# Values estimated by a neural network for possibly hypothetical materials (not first-principles results)

When Si on Cd's site in CdSiP2 [I-42d] is calculated with ML-r2SCAN with HSE06 band edges (remark: further charges may be stable), the (0/+) charge transition level above the VBM is 1.42 eV. We ran ML-r2SCAN with HSE06 band edges on interstitial O in LaYGa2O6 [Fddd] (remark: further charges may be stable) and found that its (0/+) charge transition level above the VBM is 0.88 eV. When Li-site Cr in Li₂AlBS₄ [I-4, No. 82] is calculated with ML-DD-RSH-CAM (remark: further charges may be stable), the (0/+) charge transition level above the VBM is 2.84 eV. When O-site F in YScO₃ (yttrium scandate) [P6₃/mmc, No. 194] is calculated with ML-HSE06 hybrid DFT (remark: further charges may be stable), the (0/+) charge transition level above the VBM is 4.66 eV. When Na on the Si site in kappa-sodium disilicate is calculated with ML-r2SCAN with HSE06 band edges (remark: further charges may be stable), the (0/+) charge transition level above the VBM is 1.22 eV. When a missing N atom in InAl₇N₈ [Cm, No. 8] is calculated with ML-r2SCAN with HSE06 band edges (remark: further charges may be stable), the (0/+) charge transition level above the VBM is 3.83 eV. When Tb-site Zr in TbSF [P4/nmm, No. 129] is calculated with ML-HSE06 hybrid DFT (remark: further charges may be stable; 4f levels left out), the (0/+) charge transition level above the VBM is 2.03 eV. When Se on P's site in SiP2 [Pbam] is calculated with ML-r2SCAN+rVV10 with HSE06 band edges (remark: further charges may be stable), the (0/+) charge transition level above the VBM is 1.63 eV. When F on O's site in BaCa2O3 [Immm] is calculated with ML-r2SCAN with HSE06 band edges (remark: further charges may be stable), the (0/+) charge transition level above the VBM is 4.13 eV. When Te-site F in Lu₁₀Te₈MoN₂O₇ [P-1, No. 2] is calculated with ML-HSE06 hybrid DFT (remark: further charges may be stable), the (0/+) charge transition level above the VBM is 0.64 eV. When Si-site Sb in Ca₃Al₃NbSi₂O₁₄ [P321, No. 150] is calculated with ML-HSE06 hybrid DFT (remark: further charges may be stable), the (0/+) charge transition level above the VBM is 4.20 eV. We ran ML-DD-RSH-CAM on Mg-site Ni in Mg₅ZnO₆ [C2/m, No. 12] (remark: further charges may be stable) and found that its (0/+) charge transition level above the VBM is 2.14 eV. When S vacancy in Mn3NbSe2S2 [Cmm2] is calculated with ML-HSE06 hybrid DFT (remark: further charges may be stable), the (0/+) charge transition level above the VBM is 0.53 eV. When W on V's site in TaVO3F4 [Pm] is calculated with ML-HSE06 hybrid DFT (remark: further charges may be stable), the (0/+) charge transition level above the VBM is 3.20 eV. When P vacancy in CdLuPS [R3m] is calculated with ML-HSE06 hybrid DFT (remark: further charges may be stable), the (0/+) charge transition level above the VBM is 1.52 eV. We ran ML-HSE06 hybrid DFT on La-site Zr in La₃Cu₃Bi₄ [I-43d, No. 220] (remark: further charges may be stable) and found that its (0/+) charge transition level above the VBM is 0.51 eV. When Ge-site As in Ca₃Ge₄ [P6₃/m, No. 176] is calculated with ML-r2SCAN with HSE06 band edges (remark: further charges may be stable), the (0/+) charge transition level above the VBM is 0.65 eV. We ran ML-HSE06 hybrid DFT on Bi-site Ni in BiInS₃ [Pnma, No. 62] (remark: further charges may be stable) and found that its (0/+) charge transition level above the VBM is 0.31 eV. When interstitial H in Bi2Mo3O12 [P21/c] is calculated with ML-HSE06 hybrid DFT (remark: further charges may be stable), the (0/+) charge transition level above the VBM is 2.86 eV. We ran ML-r2SCAN with HSE06 band edges on a Sr self-interstitial in SrCuO₂ [P6/mmm, No. 191] (remark: further charges may be stable) and found that its (0/+) charge transition level above the VBM is 2.00 eV. When Sc-site Zr in ScVO₄ (scandium vanadate) [Cmcm, No. 63] is calculated with ML-HSE06 hybrid DFT (remark: further charges may be stable), the (0/+) charge transition level above the VBM is 3.69 eV. When P-site Hg in Ca₃AlP₃ [Pnma, No. 62] is calculated with ML-HSE06 hybrid DFT (remark: further charges may be stable), the (0/+) charge transition level above the VBM is 0.88 eV. When La on Ba's site in Ba2InNbO6 [Fm-3m] is calculated with ML-DD-RSH-CAM (remark: further charges may be stable), the (0/+) charge transition level above the VBM is 5.06 eV. When Zn-site Nd in ZnZrNb₂O₈ [P2, No. 3] is calculated with ML-HSE06 hybrid DFT (remark: further charges may be stable; 4f levels left out), the (0/+) charge transition level above the VBM is 4.24 eV. We ran ML-HSE06 hybrid DFT on Zn-site vanadium in Zn₃InGa₂Ge₃N₉ [P-1, No. 2] (remark: further charges may be stable) and found that its (0/+) charge transition level above the VBM is 2.42 eV. We ran ML-r2SCAN with HSE06 band edges on O-site N in La₄PdO₈ [Cmmm, No. 65] (remark: further charges may be stable) and found that its (0/+) charge transition level above the VBM is 1.07 eV. We ran ML-r2SCAN with HSE06 band edges on Be on B's site in Li3BS3 [Pnma] (remark: further charges may be stable) and found that its (0/+) charge transition level above the VBM is 0.88 eV. When Br on Se's site in AgScSe2 [P-3m1] is calculated with ML-r2SCAN with HSE06 band edges (remark: further charges may be stable), the (0/+) charge transition level above the VBM is 1.46 eV. We ran ML-DD-RSH-CAM on O-site Cl in beta-tin tetraborate (remark: further charges may be stable) and found that its (0/+) charge transition level above the VBM is 5.24 eV. We ran ML-r2SCAN+rVV10 with HSE06 band edges on S-site Br in Ba₃TiS₅ [I4/mcm, No. 140] (remark: further charges may be stable) and found that its (0/+) charge transition level above the VBM is 2.07 eV. We ran ML-DD-RSH-CAM on interstitial H in Cd3ZnO4 [Pmn21] (remark: further charges may be stable) and found that its (0/+) charge transition level above the VBM is 1.97 eV. When a missing O atom in Gd₃Ga₅O₁₂ (gadolinium gallium garnet) [Ia-3d, No. 230] is calculated with ML-DD-RSH-CAM (remark: further charges may be stable), the (0/+) charge transition level above the VBM is 4.09 eV.